Rough figures, taken from calculations and perturbed at random

* ZnSe [F-43m], interstitial Li atom [+1], zinc-blende: approximate r2SCAN migration energy (in all three dimensions) 0.64 eV